Estimates, from a fitted model

Columns: ML-estimated refractive index; ML-estimated thermal conductivity λ [W/(m K)]; ML-estimated fundamental gap [eV]; ML-estimated Debye temperature θ_D [K]
Al2Ca3O18Si6, 1.64, 3.21, 8.1, 680
Ca2BN2F0.15Br0.85, 1.88, 3.87, 4.3, 349
Zn0.75Mg2.25SnO4F2, 1.73, 4.30, 4.9, 522
Ba2Nd0.2Mg0.8MoO6, 2.19, 3.17, 2.7, 445
H2Na2O5S, 1.46, 1.55, 7.0, 386
BrCl4Rb3, 1.60, 0.74, 3.1, 139
Zn0.95Mn0.05Al2O4, 1.77, 10.3, 5.6, 738
Mg3SeO6, 1.70, 4.42, 4.7, 615
Sc0.46Ga0.54N [P63mc, #186], 2.48, 15.1, 3.6, 588
AlCsO8W2, 1.74, 2.41, 4.7, 285
Cs0.01Rb0.99PTiO5, 1.84, 2.19, 3.3, 496
F6FeKZn, 1.47, 2.49, 3.9, 357
H8N2Ni2O12S3, 1.63, 2.10, 4.2, 433
AlCu4NO4, 2.49, 2.78, 2.1, 335
F4H4HgO2Rb2, 1.47, 0.70, 4.4, 187
DyFeO7W2, 2.35, 2.84, 1.2, 373
Al3HMg5O9, 1.73, 7.7, 7.3, 888
K2CF6 [Fm-3m], 1.30, 1.41, 9.5, 224
Al2CsNaO9P2, 1.53, 1.60, 7.0, 413
CaO8P2Zn2, 1.62, 1.78, 5.8, 408
CoF6LiPd, 1.68, 2.83, 2.3, 347
RbReS4, 2.35, 1.65, 1.9, 154
Rb2Sr3Se2.4S1.6, 2.03, 1.33, 3.2, 208
H3O3Sc, 1.70, 4.90, 5.9, 519